crystal & symmetry & method & static permittivity \\
\hline
Fr2K5O2Br3 & I4/mmm & ML-r2SCAN meta-GGA & 10.0 \\
Zr3Pt3Sb4 & P-3m1 & ML-r2SCAN meta-GGA & 36.4 \\